Machine-learning estimates, not calculations

crystal	method	remark	ideal work of separation [J/m²]
Ni(001) on ZnF2(100) (rutile structure)	estimated r2SCAN+rVV10	this method has passed no lab check, and failed one on pairs that react	1.05
orthorhombic Zr₃AlN (021)/β′-TaRu (101) interface	estimated r2SCAN+rVV10	-	4.17
tetragonal Mo₅Si₃ (110)/rock-salt LiI (110) interface	estimated r2SCAN+rVV10	this method failed a lab check: work of separation	0.8
tetragonal Sn (101)/L12 ThRh₃ (111) interface	estimated r2SCAN+rVV10	-	3.01
tetragonal Nb₄O₅ (100)/cation-ordered rock-salt Li₃NbO₄ (110) interface	estimated r2SCAN+rVV10	this method failed a lab check: work of separation	1.69
hexagonal PtSb (10-10)/rhombohedral AlF₃ (11-20) interface	estimated r2SCAN+rVV10	this method failed a lab check: work of separation	0.31
P-6m2 TaN(11-20) on Pmmn RuB2(100)	estimated r2SCAN+rVV10	-	3.46
delafossite PtCoO₂ (0001)/rhombohedral TlBiS₂ (0001) interface	estimated r2SCAN+rVV10	this method failed a lab check: work of separation	1.33
rhombohedral ScBO₃ (10-11)/orthorhombic Ca₂Sn (100) interface	estimated r2SCAN+rVV10	-	1.16
rock-salt ThSe (100)/orthorhombic Ti₆Ge₅ (010) interface	estimated r2SCAN+rVV10	-	1.96
P-3m1 Sb2Te(0001) on P-3m1 Li2CeN2(0001)	estimated r2SCAN+rVV10	this method failed a lab check: work of separation	0.46
TaN (11-20) (P-6m2)/fcc Cu (100) interface	estimated r2SCAN+rVV10	-	3.18
cubic SnTe (100)/cubic CdTe (100) interface	estimated r2SCAN+rVV10	-	0.53
Ti(0001) on PbF2(111) (fluorite structure)	estimated r2SCAN+rVV10	this method failed a lab check: a work of adhesion's change between two substrates	2.21
fcc Pb (100)/tetragonal Pd₄S (001) interface	estimated r2SCAN+rVV10	-	2.72
Pm-3m ScPt3(110) on Pm-3m TmIn3(110)	estimated r2SCAN+rVV10	-	3.7
orthorhombic Pd₃Te₂ (110)/rhombohedral RbDyO₂ (10-14) interface	estimated r2SCAN+rVV10	this method failed a lab check: work of separation	0.87
hexagonal Pd₂Ge (10-10)/monoclinic Ni₅Ge₃ (110) interface	estimated r2SCAN+rVV10	-	2.96
cubic LaPb₃ (110)/cubic YZn (110) interface	estimated r2SCAN+rVV10	-	2.06
L21 Co₂MnAl (111)/L21 Co₂FeAl (111) interface	estimated r2SCAN+rVV10	-	6.4
Fm-3m Ir2P(100) on Im-3m V(100)	estimated r2SCAN+rVV10	-	6.64
cubic TaC (100)/orthorhombic Ca₃GeO (110) interface	estimated r2SCAN+rVV10	this method failed a lab check: work of separation	1.38
Pm-3m MgAg(110) on Pm-3m NdZn(110)	estimated r2SCAN+rVV10	-	1.82
bcc Li (110)/trigonal CaI₂ (0001) interface	estimated r2SCAN+rVV10	this method failed a lab check: work of separation	0.21
cubic ScAl₃ (100)/rhombohedral LaCuO₂ (01-12) interface	estimated r2SCAN+rVV10	this method failed a lab check: work of separation	1.74
hexagonal TaSi₂ (0001)/monoclinic MoO₂ (10-1) interface	estimated r2SCAN+rVV10	-	2.35
pyrite-type PdAs₂ (111)/hexagonal Ta₂AlC (0001) interface	estimated r2SCAN+rVV10	-	3.74
tetragonal Sn (110)/trigonal HfTe₂ (0001) interface	estimated r2SCAN+rVV10	-	0.38
Ni (001) on top of Sr-terminated SrSnO₃ (010) (orthorhombic perovskite type)	estimated r2SCAN+rVV10	this method failed a lab check: a work of adhesion's change between two substrates	1.27
cubic Si (111)/γ-AgI (100) interface	estimated r2SCAN+rVV10	-	1.34
orthorhombic SiS₂ (010)/tetragonal SrMoO₄ (001) interface	estimated r2SCAN+rVV10	-	0.36
tetragonal Ta₂B (101)/monoclinic Ta₂O₅ (100) interface	estimated r2SCAN+rVV10	this method failed a lab check: work of separation	2.76